# Predictions of a model fitted to DFT for possibly hypothetical materials (not first-principles results)

La5Ca2Mg (space group Pbam) by ML-DFT-r2SCAN → ωp 1.86 eV
C2 Ga1 Ti4 Zn1 (space group P-6m2) by ML-DFT-r2SCAN → ωp 3.62 eV
Ge1 Hf3 Ru4 (space group R-3m) by ML-DFT-r2SCAN → ωp 1.15 eV
Pd2 Sr13 (space group P-1) by ML-DFT-r2SCAN → ωp 1.94 eV
Fe6 La12 Zn1 (space group Im-3) by ML-DFT-r2SCAN → ωp 1.87 eV
Bi1 In2 Pd5 (space group I4/mmm) by ML-DFT-r2SCAN → ωp 5.27 eV
Al7 Cu3 La6 Rh3 Ti3 (space group F-43m) by ML-DFT-r2SCAN → ωp 1.38 eV
Au2 Lu4 O1 (space group I4/mmm) by ML-DFT-r2SCAN → ωp 2.88 eV
La5In11IrPd5 (space group P-42c) by ML-DFT-r2SCAN → ωp 2.81 eV
Ge1 Ti2 Zr1 (space group P4) by ML-DFT-r2SCAN → ωp 2.08 eV
Ag5 In1 (space group P-62m) by ML-DFT-r2SCAN → ωp 7.77 eV
Cu1 Mg5 Zn4 (space group Fm-3m) by ML-DFT-r2SCAN → ωp 7.56 eV
Ca1 Si1 (space group Cmcm) by ML-DFT-r2SCAN → ωp 2.73 eV
Al3 La1 Ni4 (space group P63cm) by ML-DFT-r2SCAN → ωp 3.59 eV
Co3 Ga1 Rh4 (space group I4/mmm) by ML-DFT-r2SCAN → ωp 4.92 eV
Al7 Au7 Co1 Cu4 Mo2 (space group C2/m) by ML-DFT-r2SCAN → ωp 3.42 eV
Au2 B2 Co5 Ge1 (space group P4/mbm) by ML-DFT-r2SCAN → ωp 2.85 eV
Au1 Ba1 Si1 (space group P63/mmc) by ML-DFT-r2SCAN → ωp 4.31 eV
Ag1 Ti1 Zn6 (space group Amm2) by ML-DFT-r2SCAN → ωp 3.77 eV
Hf10S7 (space group P-31m) by ML-DFT-r2SCAN → ωp 2.15 eV
CaNi2Ir (space group R-3m) by ML-DFT-r2SCAN → ωp 3.13 eV
N1 Ni4 Se3 (space group P-6m2) by ML-DFT-r2SCAN → ωp 3.44 eV
Y6Zr6Ti5Bi5Te2 (space group P4mm) by ML-r2SCAN+rVV10 → ωp 2.16 eV
Ag2 Ga1 Zn1 (space group P-3m1) by ML-DFT-r2SCAN → r2SCAN plasma frequency 7.99 eV
Am1 I1 O1 (space group P4/nmm) by ML-DFT-r2SCAN → ωp 0.67 eV
La2Fe2Ga (space group Immm) by ML-DFT-r2SCAN → ωp 2.31 eV
ZrNi4Si2 (space group I4/mcm) by ML-DFT-r2SCAN → ωp 3.20 eV
Mg12 Sc1 Y3 (space group P4/mmm) by ML-DFT-r2SCAN → r2SCAN plasma frequency 4.06 eV
Ag17 Ba2 (space group R-3m) by ML-DFT-r2SCAN → ωp 4.31 eV
Ca2 S3 Y1 (space group Immm) by ML-r2SCAN+rVV10 → ωp 4.03 eV
Sc2Zr4P3S3 (space group C2/c) by ML-DFT-r2SCAN → ωp 3.68 eV
Bi5 Ca5 Cu2 (space group Pmmm) by ML-r2SCAN+rVV10 → ωp 3.42 eV